Estimates from a network trained on simulations for possibly hypothetical materials.

Formula, Symmetry, Functional, Remark, Top optical phonon [cm-1]
Y2BeO4, #62, ML-DFT (r2SCAN), without LO-TO splitting, 991
As3Pd2RuO10, #4, ML-r²SCAN+U, without LO-TO splitting, 864
KLaPdO3, #12, ML-DFT (r2SCAN), without LO-TO splitting, 631
Tl3In6P2O2F35, #2, ML-r²SCAN+rVV10, without LO-TO splitting, 996
LaTeF, #129, ML-DFT (r2SCAN), without LO-TO splitting, 264
Gd2Mo2O9, #2, ML-DFT (r2SCAN), without LO-TO splitting, 920
Na2W3S4, R-3, ML-DFT (r2SCAN), without LO-TO splitting, 398
ScTi5GaC3N2, Pm, ML-DFT (r2SCAN), without LO-TO splitting, 706
AlV4PtO10, #1, ML-r²SCAN+U, without LO-TO splitting, 760
chalcopyrite BeGeAs2, -, ML-DFT (r2SCAN), without LO-TO splitting, 544
BaB2O4, #33, ML-r²SCANh, without LO-TO splitting, 1463
InHgAs2P2, #33, ML-DFT (r2SCAN), without LO-TO splitting, 375
Li3CuO3, P42/mnm, ML-DFT (r2SCAN), without LO-TO splitting, 704
SnTm2S4, #62, ML-DFT (r2SCAN), without LO-TO splitting, 341
AlVO4, #36, ML-r²SCANh, without LO-TO splitting, 998
Sr3Sn2As4, #15, ML-r²SCAN+rVV10, without LO-TO splitting, 235
NiPbSiO4, #19, ML-DFT (r2SCAN), without LO-TO splitting, 991
BaSnTe2, P21/c, ML-r²SCAN+rVV10, without LO-TO splitting, 148
Na3Ta6Nb9Ag2O40, #46, ML-DFT (r2SCAN), without LO-TO splitting, 974
TiV5Ag4Ge3Te16, P-3m1, ML-r²SCAN+rVV10, without LO-TO splitting, 263
Na6CeO5, #63, ML-hybrid DFT (HSE06), without LO-TO splitting, 566
K3AsS4, #217, ML-r²SCAN+rVV10, without LO-TO splitting, 406
K2CuVS4, Fddd, ML-DFT (r2SCAN), without LO-TO splitting, 487
Ra2SrMoO6, #174, ML-r²SCAN+U, without LO-TO splitting, 785